Approximate values: calculated results with some random noise added.

Using approximate r2SCAN+rVV10 with HSE06 band edges, we find that the electron barrier for Pm-3m ScPd3(110) on a P2_13 ZrOS(110) substrate (remark: this method failed a lab check: a barrier's change between two metals on one substrate) is about 0.94 eV.
We consider Al in place of Ge or Si at the interface of Si0.5Ge0.5 on Si(110) (0.6×10¹⁴ per cm²) (remark: the alloy is an ordered stand-in), for which the approximate r²SCAN segregation energy (from the interior of Si) is -0.28 eV.
The table lists the approximate r²SCAN segregation energy (from the interior of Ge) for an interfacial Pb_Ge or Pb_Si defect in the Ge/Si(110) heterostructure (1.59×10¹⁴ per cm²) as -0.04 eV.
As for I4/mmm Ba4As2O(101) on R-3m Sr3P2O8(0001), the conduction offset (film less substrate) with approximate r2SCAN+rVV10 with HSE06 band edges comes out at about -3.26 eV.
For the electron barrier from the lower sheet into the upper for Bi2Te2Se on HfNI, the approximate r2SCAN+rVV10 with HSE06 band edges value is about -1.16 eV.
